Values estimated by a neural network for possibly hypothetical materials (not calculations):

compound  space group  functional  elastic constant (C33) [GPa]
Zr2Ti3V2Ga2Pt  Cmmm  ML-DFT-r2SCAN  196